Read every value below as a machine-learned estimate of what the stated method would give, not as a calculation or measurement. Some random noise has been added.

Based on ML-estimated HSE06, the neutral-interstitial binding energy for the Ag interstitial held at a monovacancy with four Ge substituted in its first shell in silicon is estimated at 4.1 eV.
For one Ta atom in an interstitial position adjacent to one Li atom in place of a host Si atom in SiGe, ordered as zinc blende (the real alloy is random), ML-estimated HSE06 gives the pair binding energy (neutral charge states, negative if unbound) as 2.17 eV.
Based on ML-estimated r2SCAN, the segregation energy per dopant atom for substitutional Te on the Si site at the junction of Bi (arsenic type) and Si(001) (remark: an idealized interface) is estimated at about -1.89 eV.
ML-estimated HSE06 predicts the interstitial trapping energy for one vanadium atom in an interstitial position bound to a vacancy whose nearest neighbours include three Bi in germanium (remark: all defects neutral) to be 1.40 eV.
For Na at an interstitial site where V3B2 meets Si(111) (remark: an idealized interface), ML-estimated r2SCAN gives the dopant segregation energy as -1.5 eV.
Q: What is the ML-estimated HSE06 pairwise binding energy for a pair of adjacent defects in wurtzite GaN comprising the Pt-on-Ga substitution and interstitial F (remark: all defects neutral)? A: 2.2 eV.
The entry for Pt(001) on SrMoO4(112) (scheelite structure) with Cl at an areal density of 8.4 nm^-2 trapped beneath the film (remark: not checked against measurements) records the ML-estimated r2SCAN separation energy per unit area (after relaxation, impurity kept on the side that minimizes the energy) as 0.3 J/m2.
The interfacial segregation energy that ML-estimated r2SCAN assigns to a single Nb interstitial at the interface that Si(001) forms with Ta2Ni (remark: an idealized interface) is -2.0 eV.
The work of separation (relaxed, with the impurity staying on whichever surface gives the lower energy) for the interface between Al(111) and HfO2(101) (tetragonal zirconia structure) containing H at 3/4 monolayer coverage (remark: not checked against measurements), according to ML-estimated r2SCAN, is 1.0 J/m².
ML-estimated HSE06 predicts the attachment energy (one extra neutral interstitial joining a neutral cluster, positive if bound) for interstitial S trapped by a complex of one vacancy and two Bi on adjoining lattice sites in silicon to be 3.0 eV.
The table lists the ML-estimated r2SCAN interfacial segregation energy (energy at the preferred interface site, taking the semiconductor interior as zero) for the Te_Si substitutional defect located at the Si(110)/HfOs boundary (remark: an idealized interface) as -1.8 eV.
The short answer is that the ML-estimated HSE06 neutral-state binding energy for the Mo_i defect directly beside the Ta_Al substitutional defect in AlN (P63mc) is about 1.4 eV.
For interstitial F at the interface of Si(001) with an overlayer of amorphous Zr0.7La0.3O1.85 (remark: an idealized interface; a learned potential made the glass), the segregation energy (minimum dopant energy over interface sites minus its energy within the semiconductor) at the ML-estimated r2SCAN level of theory is -1.96 eV.
In ML-estimated HSE06, the pairwise binding energy associated with the nearest-neighbour configuration of a single Zr interstitial and Mo on the Sr sublattice in SrTiO3 (remark: all defects neutral) is about 4.4 eV.
[ML-estimated HSE06] The neutral binding energy (referenced to the two isolated neutral defects, positive if pairing is favoured) for the nearest-neighbour pair of S occupying one Si site and one Ag atom in place of a host Ge atom in SiGe, ordered as zinc blende (the real alloy is random) is 2.5 eV.
The ML-estimated r2SCAN prediction for the relaxed film-substrate work of separation of an overlayer of Zn(0001) on V-ended V3Si(111) (A15 structure) with 1.1e15 atoms/cm² of P at the buried interface (remark: not checked against measurements) is 0.8 J/m².
